Crystal	Space group	Case	Method	Remark	Result
Ra3Y4O9	C2/c	O vacancy	ML-DD-RSH-CAM	further charges may be stable	transition level above valence band (0/-1) 5.57 eV
BaAl2Si2O8	P-3m1	-	ML-r²SCAN, quasi-harmonic to first order	-	mean linear thermal expansion at 300 K by r2SCAN 3.0 10⁻⁶/K
Si1−xGex (x = 0.90625)/Si heterojunction, strained to Ge (110)	-	-	ML-HSE06+SOC	this method failed a lab check	electron barrier from the first layer into the second -0.44 eV
non-crystalline Si0.72P0.17Zr0.11OxNy (N/(N+O) = 0.44)	-	-	ML-r²SCAN+rVV10	a learned potential made the glass	Young's modulus 135 GPa
(001)-oriented Sr3Mg6Sb4As2 surface	Cmc21	from the bulk band edges	ML-hybrid DFT (HSE06)	-	ionization energy 3.99 eV
Cs2BaO2	R-3m	-	ML-r²SCAN+rVV10	-	bulk modulus 23.3 GPa
IrN2	P21/c	interstitial Si	an ML model of the study of a defect (r²SCAN, against HSE06's band edges)	further charges may be stable	defect's formation energy in mid-gap, under the growth that favours it 8.50 eV
(211)-oriented Sc2Ga3NiIr3 surface	P4/m	-	ML-DFT (r2SCAN)	-	work function 4.32 eV
crystalline TcW on amorphous ZrO2	-	-	ML-DFT (r2SCAN)	a learned potential made the glass	unrelaxed work of separation 2.93 J/m²
(01-12)-oriented Sc8P3OS4 surface	R-3m	-	ML-DFT (r2SCAN)	-	surface energy 0.74 J/m2
AlxGa1−xSb (x = 0.4375)/ZnS1−xTex (x = 0.6875) heterojunction, strained to Al0.875Ga0.125Sb (110)	-	-	ML-HSE06+SOC	this method failed a lab check	hole barrier from the first layer into the second 0.65 eV
I4/mcm Ta2Ni(110) on Fm-3m ZrO2(111)	-	-	ML-r²SCAN+rVV10 with HSE06 band edges	this method failed a lab check	electron barrier 1.01 eV
Li3Sb(111) covered by WN(10-10)	-	-	ML-r²SCAN+rVV10 with HSE06 band edges	this method failed a lab check	electron barrier 1.26 eV
MnSc2ZrS6	R3	-	ML-DFT (r2SCAN)	-	hole mass 3.3 m_e
LiMg2AlTe4	I-42m	-	ML-r²SCAN and r²SCAN+rVV10	-	electronic permittivity 5.28
ErFeGa	Pnma	-	ML-DFT (r2SCAN)	-	formation energy -0.38 eV/atom
PbZn16Ti7O32	C2/m	(021) surface	ML-DFT (r2SCAN)	-	surface energy 1.10 J/m2
amorphous N70B30 oxide	-	-	ML-r²SCAN+rVV10	a learned potential made the glass	Young's modulus 38.2 GPa
La2CSe	R-3m	(01-15) surface	ML-DFT (r2SCAN)	-	work function 2.98 eV
1L-PdS2 contacted by PdTe2	-	-	ML-r²SCAN+rVV10 with HSE06 band edges	this method failed a lab check	electron barrier 0.73 eV
TiIr on BP(001)	-	-	ML-DFT (r2SCAN)	-	interface energy 1.05 J/m²
InxAl1−xAs (x = 0.0625)/InAs heterojunction, strained to GaAs (001)	-	-	ML-HSE06+SOC	this method failed a lab check	electron barrier from the first layer into the second -0.78 eV
non-crystalline Al0.34Y0.33Si0.33OxNy (N/(N+O) = 0.31)	-	-	ML-hybrid DFT (HSE06)	a learned potential made the glass	estimated gap with tail states 4.28 eV
Pd13Ag2	P-1	-	ML-hybrid DFT (HSE06)	-	estimated band gap 0.00 eV